Estimates from a network trained on simulations:

Compound, Method, Specific mass [g/cc]
amorphous Si0.47Al0.39Ti0.14O1.31N0.33, an ML model of a learned potential, 2.8